A machine-learned model estimated all of the following values to approximate the stated functional; they are not calculations or measurements. Some random noise has been added.

Note on a layer of Ba(110) on a substrate of Ni2Si(100) (Co2Si structure) with Ti impurities at 9.7e14 cm⁻² sandwiched between them (remark: this method has passed no lab check, and failed one on pairs that react): relaxed work of separation with surrogate r2SCAN+rVV10 is 1.5 J/m2.
In surrogate r2SCAN+rVV10, the work of separation after relaxation associated with PtSi(011) (MnP structure) coated with Rh(111), with N at a dose of 5.1e14 cm^-2 at the boundary (remark: this method has passed no lab check, and failed one on pairs that react) is about 2.2 J/m².
The association energy (energy released on pairing, with all species neutral) obtained with surrogate HSE06 for substitutional S on the N site paired with one Li atom in an interstitial position at nearest-neighbour distance in AlN (P63mc) is 0.53 eV.
According to surrogate r2SCAN, the segregation energy (minimum dopant energy over interface sites minus its energy within the semiconductor) for a substitutional C atom at the Ge(001) face beneath a layer of Mo3Ge (remark: an idealized interface) equals -1.42 eV.
At the surrogate r2SCAN+rVV10 level, the impurity-modified work of separation for Sr-ended SrHfO3(101) (orthorhombic perovskite structure) coated with RuAl(110), with Cl at a dose of 6.8e14 cm^-2 at the boundary (remark: this method failed a lab check: a work of adhesion's change between two substrates) is 0.6 J/m2.
In this work, the pair binding strength (energy by which the neutral pair lies below its separate neutral constituents) for the Sc interstitial immediately neighbouring H substituting for O in Si2N2O at the surrogate HSE06 level is about 1.88 eV.
Our surrogate HSE06 estimate of the pair dissociation energy (energy needed to split the neutral pair into isolated neutral defects) for a single Hf atom replacing Ge and O on the Si sublattice side by side in SiGe (F-43m) is 3.6 eV.
Applied to the first-neighbour pair formed by one Hf atom in place of a host Ga atom and Mo substituting for Ga in In0.5Ga0.5As, with In and Ga in alternate (001) planes (the real alloy is mostly random), surrogate HSE06 gives the pair binding energy (energy of the isolated neutral defects minus that of the neutral pair) as 0.3 eV.
For the defect in Ge made by adding H at an interstitial site to a vacancy with one Se on neighbouring lattice sites, the interstitial trapping energy (energy before capture minus energy after, neutral charge states throughout) expected from surrogate HSE06 is 2.2 eV.
The surrogate HSE06 binding energy (energy released when two neutral defects form a neutral pair) for the first-neighbour pair formed by an extra Ti atom between lattice sites and an extra Nb atom between lattice sites in fluorite CeO2 is about 0.6 eV.
If surrogate HSE06 is used for a defect pair in LaAlO3 (R-3c) with one Si atom in place of a host La atom next to the vanadium interstitial (remark: all defects neutral), the resulting binding energy is 4.68 eV.
In surrogate r2SCAN+rVV10, the work of separation associated with the Zn(0001)/Al-ended 211 MAX-type Ti2AlC(0001) interface with H impurities at 5.3e14 cm⁻² (remark: this method has passed no lab check, and failed one on pairs that react) is 1.28 J/m².
For the Zr interstitial sitting between the WGe2 film and the Si(001) surface (remark: an idealized interface), the surrogate r2SCAN segregation energy (minimum dopant energy over interface sites minus its energy within the semiconductor) is -2.5 eV.
With exchange and correlation described by surrogate r2SCAN, the segregation energy (minimum dopant energy over interface sites minus its energy within the semiconductor) for Se on a host lattice site at the plane of contact between amorphous HfO2 and Si3Ge(001) (remark: an idealized interface; a learned potential made the glass) is about -1.0 eV.
The surrogate r2SCAN functional places the segregation energy (best interface site versus semiconductor bulk, negative values favour pile-up) for B occupying one Ge site at the interface of Ge(111) with an overlayer of CuSe2 (remark: an idealized interface) at about -0.6 eV.
Evaluating the relaxed work of separation for the Sb(0001)/ζ-Fe2N-type W2C(111) interface after the addition of B at a coverage of 0.30 ML (remark: this method has passed no lab check, and failed one on pairs that react) with surrogate r2SCAN+rVV10 gives about 1.44 J/m².
Our surrogate HSE06 estimate of the pairwise binding energy for the Cd_Te substitutional defect and the Sb-on-Te substitution on neighbouring sites in monolayer MoTe2 (remark: all defects neutral) is 1.3 eV.
